All results below come from a machine-learned surrogate that estimates what the named method would give; none is a calculation or measurement. Some random noise has been added.

For the Bi-on-Si substitution where PdSn3 (relaxed from COD 1536193) meets Si(001) (remark: an idealized interface), we find the ML-estimated r2SCAN interface segregation energy (lowest-energy interface site minus semiconductor bulk site) to be -2.0 eV.
The ML-estimated r2SCAN functional places the energy of segregation (dopant at the optimal interface site minus dopant in the semiconductor) for interstitial Ta where Gd5Si3 (relaxed from COD 1533596) meets Ge(111) (remark: an idealized interface) at -4.04 eV.
Within the ML-estimated r2SCAN approximation, the segregation energy (best interface site versus semiconductor bulk, negative values favour pile-up) for the S_Si substitutional defect at the buried interface of NbGe2-covered SiGe(110) (remark: an idealized interface) takes the value -2.4 eV.
When the Zn_i defect placed at the TiNi2Ga-on-Ge(110) interface (remark: an idealized interface) is treated with ML-estimated r2SCAN, the segregation energy (final minus initial energy as the dopant leaves the semiconductor interior for the best interface site) is -1.4 eV.
Density functional theory with ML-estimated r2SCAN puts the segregation energy (final minus initial energy as the dopant leaves the semiconductor interior for the best interface site) for Na at an interstitial site at the Ca5Si3/Ge(001) interface (remark: an idealized interface) at -1.06 eV.
Based on ML-estimated r2SCAN, the segregation energy (dopant energy at the best interface site minus that inside the semiconductor) for an interface between VPt2 and Si(110) containing one B atom in an interstitial position (remark: an idealized interface) is estimated at -2.6 eV.
The segregation energy per dopant atom for the YSb (rock salt)/Ge(001) heterointerface hosting the F_i defect (remark: an idealized interface), according to ML-estimated r2SCAN, is about -3.12 eV.
With the ML-estimated r2SCAN functional, the segregation energy (best interface site versus semiconductor bulk, negative values favour pile-up) for the Mo (bcc)/SiGe(110) interface with substitutional Al (remark: an idealized interface) works out to about -0.7 eV.
